Rough figures, taken from calculations and perturbed at random.

We report the approximate HSE06 conduction band offset Ec(Si0.5Ge0.5) − Ec(Si) for the Si0.5Ge0.5/Si(111) heterointerface (remark: the alloy is an ordered stand-in) as about 0.07 eV.
Here the conduction band offset Ec(In0.25Ga0.75N) − Ec(GaN) for the In0.25Ga0.75N/GaN(0001) interface is given by approximate r²SCAN as -0.5 eV.
Entry for the Si0.75Ge0.25/Si(110) heterointerface (remark: the alloy is an ordered stand-in): approximate r²SCAN conduction band offset Ec(Si0.75Ge0.25) − Ec(Si) = -0.2 eV.
Checked the approximate HSE06 conduction band offset Ec(In0.5Ga0.5As) − Ec(InP) for the In0.5Ga0.5As/InP(001) interface and got -0.3 eV.
